# A fitted model's guesses for known or invented materials

[ML-r²SCAN] barium copper oxide BaCu4O5 in P4/m: static k value = 12.7
[ML-HSE06] potassium praseodymium thallium fluoride KPr3Tl2F12 in Pbam, (010) face, from the bulk band edges (remark: 4f levels left out): ionization potential (IP) = 6.89 eV
[ML-HSE06] Ag2GeSe2Te in Cmc21: high-frequency relative permittivity = 8.9
[ML-r²SCAN+rVV10] In2NAs in I-42d, As_N + N_As antisite pair, charge: 0: ΔE for site exchange of a nearby atom pair = 2.37 eV
[ML-r²SCAN+D3] amorphous As11Te3Se86 (remark: a learned potential made the glass): energy of formation = 0.07 eV/atom
[ML-r²SCAN and r²SCAN+rVV10] MgZrCl6 in P-31c: high-frequency relative permittivity = 3.16
[ML-r²SCAN+rVV10 with HSE06 band edges] Mo(100) on top of Bi2Se3(0001) (remark: this method failed a lab check): Ec − EF at the interface = -0.53 eV
[ML-r²SCAN+U] LiSrCO4(OH) in P212121: effective mass of a hole (m*h) = 9.4 m0
[ML-r²SCAN+rVV10] CrRb8As14O4 in P21/c: predicted band gap Eg = 0.76 eV
[ML-PBEsol] PrGdGa9Fe6Sb2 in P2/m: K0 = 114 GPa
[ML-r²SCAN] Fe-Ru compound Fe7Ru in I4/mmm, Ru_Fe + Fe_Ru antisite pair, charge: 0: ΔE for site exchange of a nearby atom pair = -0.17 eV
[ML-PBEsol] tantalum molybdenum nitride TaMo2N5 in Pca21, (010) face: surface energy per unit area = 1.74 J m⁻²
[ML-r²SCAN] interface between Rh3Se8 and CdS(000-1): interface energy = 0.59 J m⁻²
[ML-r²SCAN] interface between HfGa3 and InGaAs2(001): interface energy = 0.77 J m⁻²
[ML-r²SCAN] Zr-Ir-Pb compound ZrIrPb in F-43m, (110) face: surface energy per unit area = 1.33 J m⁻²
[ML-HSE06] non-crystalline aluminum silicon lanthanum oxide (Si/(Al+Si+La) = 0.25, La/(Al+Si+La) = 0.04) (remark: a learned potential made the glass): predicted gap with tail states = 5.47 eV
[ML-r²SCAN+rVV10] Tl3SnPbBrCl10 in P-1: effective mass of a hole (m*h) = 1.93 m0
[ML-HSE06] BeNaB3O6 in C2221, O_i (remark: further charges may be stable): charge-state transition level (1+/0) referenced to the VBM = 0.86 eV
[ML-HSE06] Zn3Al2Sc4Sr3S15 in P-4, (116) face, from the bulk band edges: ionization potential (IP) = 6.49 eV
[ML-r²SCAN, from the Fermi surface] manganese iron rhodium arsenide Mn3FeRh2As3 in Amm2: mean plasma frequency = 2.48 eV
[ML-r²SCAN] zirconium strontium technetium oxide Zr2SrTc2O3 in I4/mmm, (001) face: surface energy per unit area = 0.84 J m⁻²
[ML-r²SCAN+rVV10] P63/mmc MoS2(0001) on I41/amd YVO4(100) (remark: this method failed a lab check): ideal work of separation (W_sep) = 0.34 J m⁻²
[ML-r²SCAN] Sc-Cu-Pt compound Sc4Cu5Pt in P4/mmm: K0 = 113 GPa
[ML-HSE06] Pb2Cu3Tl3Al6O16 in P-6m2, Ni_Cu (remark: further charges may be stable): charge-state transition level (1+/0) referenced to the VBM = 1.24 eV